# Values estimated by a neural network (not first-principles results)

Calculations on a neutral vacant Ge site (Va$_\text{Ge}$) in Ti$_{3}$GeC$_{2}$ MAX phase (μ_Ge at the Ge-rich limit) with ML-r2SCAN yield a formation enthalpy of 1.9 eV.

Calculations on a neutral vacant S site (Va$_\text{S}$) in orthorhombic Dy$_{3}$TiS$_{4}$ (space group No. 65) (μ_S at the S-rich limit) with ML-r2SCAN yield a formation enthalpy of 4.6 eV.

Calculations on a neutral P vacancy in CrP4O11 (space group P21/c) (P-rich) with ML-r2SCAN+U yield a formation enthalpy of 4.7 eV.

With ML-r2SCAN, we obtain for a neutral vacant Mg site (Va$_\text{Mg}$) in cubic MgY (space group No. 221) (μ_Mg at the Mg-rich limit) a formation enthalpy of 1.4 eV.

With ML-r2SCAN, we obtain for a neutral vacant As site (Va$_\text{As}$) in hexagonal Mo$_{3}$As$_{4}$P (space group No. 187) (μ_As at the As-rich limit) a formation enthalpy of 2.4 eV.

With ML-r2SCAN, we obtain for a neutral vacant O site (Va$_\text{O}$) in triclinic LaGd$_{2}$CuO$_{6}$ (space group No. 2) (μ_O at the O-rich limit) a formation enthalpy of 2.1 eV.

Calculations on a neutral vacant P site (Va$_\text{P}$) in hexagonal PrP$_{3}$O$_{9}$·3H$_{2}$O (space group No. 174) (μ_P at the P-rich limit) with ML-r2SCAN yield a formation enthalpy of 10.4 eV.

With ML-r2SCAN, we obtain for a neutral vacant Si site (Va$_\text{Si}$) in tetragonal YCu$_{2}$Si (space group No. 139) (μ_Si at the Si-rich limit) a formation enthalpy of 1.6 eV.

Calculations on a neutral La vacancy in LaPt2Zn (space group Pmmn) (La-rich) with ML-r2SCAN yield a formation enthalpy of 4.7 eV.

With ML-r2SCAN, we obtain for a neutral vacant O site (Va$_\text{O}$) in C-type Lu$_{2}$Si$_{2}$O$_{7}$ (μ_O at the O-rich limit) a formation enthalpy of 6.0 eV.

Calculations on a neutral Mg vacancy in La4MgIr (space group Cc) (Mg-rich) with ML-r2SCAN yield a formation enthalpy of 1.1 eV.

With ML-r2SCAN+rVV10, we obtain for a neutral vacant Se site (Va$_\text{Se}$) in tetragonal Mg$_{7}$Zn$_{2}$As$_{2}$Se$_{6}$ (space group No. 115) (μ_Se at the Se-rich limit) a formation enthalpy of 4.6 eV.

Calculations on a neutral Te vacancy in KSr2ErTe4 (space group Cmmm) (Te-rich) with ML-r2SCAN+rVV10 yield a formation enthalpy of 4.6 eV.

With ML-r2SCAN, we obtain for a neutral vacant Sc site (Va$_\text{Sc}$) in cubic Sc$_{4}$Ni$_{7}$Zn$_{6}$ (space group No. 229) (μ_Sc at the Sc-rich limit) a formation enthalpy of 3.2 eV.

Calculations on a neutral Te vacancy in GaBi2Te (space group P4/mmm) (Te-rich) with ML-r2SCAN+rVV10 yield a formation enthalpy of 1.2 eV.

With ML-r2SCAN+U, we obtain for a neutral vacant Ca site (Va$_\text{Ca}$) in monoclinic Sr$_{3}$CaCoO$_{6}$ (space group No. 15) (μ_Ca at the Ca-rich limit) a formation enthalpy of 8.7 eV.

Calculations on a neutral vacant Te site (Va$_\text{Te}$) in orthorhombic Ho$_{2}$TeS$_{2}$ (space group No. 71) (μ_Te at the Te-rich limit) with ML-r2SCAN+rVV10 yield a formation enthalpy of 4.0 eV.

With ML-r2SCAN, we obtain for a neutral vacant Li site (Va$_\text{Li}$) in tetragonal Li$_{6}$Y$_{2}$Tl$_{3}$GaO$_{12}$ (space group No. 121) (μ_Li at the Li-rich limit) a formation enthalpy of 4.3 eV.

Calculations on a neutral vacant O site (Va$_\text{O}$) in tetragonal ordered Hf$_{0.125}$Zr$_{0.875}$O$_{2}$ (space group No. 119) (μ_O at the O-rich limit) with ML-r2SCAN+U yield a formation enthalpy of 6.0 eV.

Calculations on a neutral Ba vacancy in BaMgInF7 (space group C2/c) (Ba-rich) with ML-r2SCAN yield a formation enthalpy of 15.4 eV.

With ML-r2SCAN, we obtain for a neutral vacant Cd site (Va$_\text{Cd}$) in tetragonal CaCdF$_{4}$ (space group No. 140) (μ_Cd at the Cd-rich limit) a formation enthalpy of 9.3 eV.

With ML-r2SCAN, we obtain for a neutral vacant N site (Va$_\text{N}$) in orthorhombic SrNb$_{2}$N$_{4}$ (space group No. 62) (μ_N at the N-rich limit) a formation enthalpy of 2.0 eV.

With ML-r2SCAN, we obtain for a neutral vacant Pt site (Va$_\text{Pt}$) in orthorhombic Ca$_{2}$GdSi$_{7}$GePt$_{13}$ (space group No. 25) (μ_Pt at the Pt-rich limit) a formation enthalpy of 1.0 eV.

With ML-r2SCAN, we obtain for a neutral vacant Mn site (Va$_\text{Mn}$) in tetragonal Ca$_{7}$MnN$_{6}$ (space group No. 137) (μ_Mn at the Mn-rich limit) a formation enthalpy of 5.5 eV.